# Machine-learning estimates for known or invented materials (not first-principles results)

compound & space group & theory & result \\
\hline
Ra$_{4}$Al$_{6}$O$_{13}$ & Cmce, No. 64 & ML-r2SCAN meta-GGA & density 5.63 g/cm³ \\
CoPd$_{5}$Se & P4/mmm, No. 123 & ML-r2SCAN meta-GGA & elastic constant (C11) 206 GPa \\